Predictions of a model fitted to DFT.

ML-r²SCAN gives Ti3Ga on SiGe(110) an interface energy per unit area of 0.1 J m⁻².

ML-r²SCAN+rVV10 predicts that P63/mmc PtSb(10-10) on P-3m1 Ta2C(0001) (remark: this method failed a lab check) has an ideal work of separation (W_sep) of 3.2 J m⁻².